Estimates from a network trained on simulations (not first-principles results)

| compound | space group | theory | m_h* [m_e] |
|---|---|---|---|
| C26H37ClO6SPb | P1 | ML-r2SCAN+rVV10 | 12 |
| CaMg₈Zn₇Si₈O₃₂ | Pc, monoclinic | ML-r2SCAN | 9 |
| Ba3Al7O13Cl | R-3m | ML-r2SCAN | 5 |
| KRaH₃ | Pm3̄m, cubic | ML-r2SCAN | 0.6 |
| SrInGeNbO₇ | C2/c, monoclinic | ML-r2SCAN+U | 4 |
| C30H20Cl2 | P-1 | ML-r2SCAN+rVV10 | 4 |
| TmTiAlO₆ | I4₁/amd, tetragonal | ML-r2SCAN+U | 2.3 |
| DyBO₃ | P1̄, triclinic | ML-r2SCAN | 2.7 |
| NaScInP₃Se₁₀ | P2₁2₁2₁, orthorhombic | ML-r2SCAN | 3.0 |
| Cu₃VTe₂S₂ | Cmm2, orthorhombic | ML-r2SCAN | 0.5 |
| Ni(AsF6)2 | P3m1 | ML-r2SCAN+U+rVV10 | 27 |
| DyCrGeO₅ | P3, trigonal | ML-r2SCAN+U | 8 |
| Nd2SbO5F | P21/c | ML-r2SCAN | 5 |
| NaRbAg₂Cl₄ | I222, orthorhombic | ML-r2SCAN+rVV10 | 0.8 |
| C₉H₁₀PtO₉ | P1̄, triclinic | ML-r2SCAN+U+rVV10 | 7 |
| C21H14N2O3 | P21 | ML-r2SCAN+rVV10 | 9 |
| Ba₄Mo₃Se₇ | Fm3̄m, cubic | ML-r2SCAN | 4 |
| Cu2Sc2O5 | Pmmn | ML-r2SCAN+U | 4 |
| (NH4)2C4N12 | C2/m | ML-r2SCAN+rVV10 | 6 |
| Ca₃B₄Te₂AsO₁₅ | P1, triclinic | ML-r2SCAN | 12 |
| Na₂ScMnO₆ | P2₁/c, monoclinic | ML-r2SCAN+U | 4 |
| Na(NH₃)₂NH₂ | C222₁, orthorhombic | ML-r2SCAN+rVV10 | 6 |
| CrSeBr | P3m1 | ML-r2SCAN+rVV10 | 1.5 |
| C₈H₇NO₄ | P2₁/c, monoclinic | ML-r2SCAN+rVV10 | 8 |
| C₂H₈CdCl₂N₄O₂ | Pmn2₁, orthorhombic | ML-r2SCAN+rVV10 | 3.2 |
| La₂SF₄ | P1̄, triclinic | ML-r2SCAN | 2.2 |
| PbSm₂ZrO₇ | Pmm2, orthorhombic | ML-r2SCAN | 1.9 |
| Y₂NiGeO₆ | P2₁/c, monoclinic | ML-r2SCAN+U | 3.1 |
| Zn(NH3)2P4 | P21 | ML-r2SCAN+rVV10 | 1.6 |
| Zn2Sn2SeCl2O11 | R-3m | ML-r2SCAN+rVV10 | 4 |
| K₂RbLaCl₆ | C2/m, monoclinic | ML-r2SCAN+rVV10 | 10 |
| Tutton salt Tl₂Zn(SO₄)₂·6H₂O | - | ML-r2SCAN | 6 |